{"formula": "a-Zr15.6Ta8.6Si7.7O68.1", "xc": "ML-r2SCAN+rVV10", "remark": "a learned potential made the glass", "Young's modulus E [GPa]": 100}
{"formula": "HoTl(100)/BaSrTi2O6(100) [perovskite (110)] interface", "xc": "ML-r2SCAN+rVV10 with HSE06 band edges", "remark": "this method failed a lab check; 4f levels left out", "φ_Bn [eV]": 0.05}
{"formula": "Ga2UCl6", "sg": "P21/c, No. 14", "xc": "ML-HSE06", "predicted E_gap [eV]": 3.02}
{"formula": "Ni3N(11-21)/AlGaN2(010) [wurtzite (10-10)] interface, fit 4", "xc": "ML-r2SCAN+rVV10 with HSE06 band edges", "remark": "this method failed a lab check", "φ_Bn [eV]": 2.21}
{"formula": "Zr3FeN", "sg": "Cmcm, No. 63", "case": "(010) surface", "xc": "ML-RPBE", "hydrogen adsorption energy calculated with the RPBE functional [eV]": -0.89}
{"formula": "Al2SiO5(001) (andalusite structure)–Au(111) interface", "xc": "ML-r2SCAN+rVV10", "remark": "this method failed a lab check", "W_sep [J m⁻²]": 0.67}
{"formula": "Ba2BiTaTe6", "sg": "R-3, No. 148", "case": "barium-site lithium", "xc": "ML-r2SCAN with HSE06 band edges", "remark": "further charges may be stable", "ε(0/-1) − E_v [eV]": 0.01}
{"formula": "CdS0.8125Se0.1875/InAs0.6875P0.3125 on AlAs0.75Sb0.25(001)", "xc": "ML-HSE06 + SOC", "remark": "this method failed a lab check", "conduction band offset (InAs0.6875P0.3125 relative to CdS0.8125Se0.1875) [eV]": -0.02}
{"formula": "single-layer Bi2Se3 in contact with WSi2(110)", "xc": "ML-r2SCAN+rVV10 with HSE06 band edges", "remark": "this method failed a lab check", "φ_Bn [eV]": -0.74}
{"formula": "C4Ni15Al", "sg": "I4mm, No. 107", "xc": "ML-r2SCAN", "predicted E_gap [eV]": 0.00}
{"formula": "Cd3BeS4", "sg": "P-43m", "xc": "ML-r2SCAN+rVV10", "average lattice thermal conductivity κ_L at 300 K without isotope scattering (Boltzmann transport equation, r2SCAN) [W/m·K]": 7.5}
{"formula": "junction between LaSc0.25In0.75O3 and BaSn0.75Ge0.25O3, strained to SrHf0.75Sn0.25O3 (001)", "xc": "an ML model of a dielectric-dependent hybrid + SOC", "remark": "this method failed a lab check", "conduction band offset (BaSn0.75Ge0.25O3 relative to LaSc0.25In0.75O3) [eV]": -3.44}
{"formula": "Ag", "sg": "P63/mmc", "case": "dilute Mg solute", "xc": "ML-r2SCAN", "solution energy relative to the elemental solute [eV]": -0.48}
{"formula": "junction between La0.5Bi0.5YO3 and Ba0.5Pb0.5TiO3, strained to PbHf0.75Sn0.25O3 (001)", "xc": "an ML model of a dielectric-dependent hybrid + SOC", "remark": "this method failed a lab check", "conduction band offset (Ba0.5Pb0.5TiO3 relative to La0.5Bi0.5YO3) [eV]": -1.58}
{"formula": "Cs2GeSbS4I", "sg": "P21, No. 4", "xc": "ML-HSE06", "predicted E_gap [eV]": 3.04}
{"formula": "VMoB4", "sg": "P4/mmm, No. 123", "case": "(101) surface", "xc": "ML-r2SCAN", "surface energy per unit area [J m⁻²]": 2.67}